| formula | symmetry | method | remark | result |
|---|---|---|---|---|
| orthorhombic Ac2CuSbSe5 | No. 62 | ML-r2SCAN+rVV10 | without LO-TO splitting | highest Γ-point phonon frequency 225 cm^-1 |
| trigonal Ce4N2Te2Se | No. 150 | ML-r2SCAN | - | intrinsic resistivity at 300 K 104 micro-ohm cm |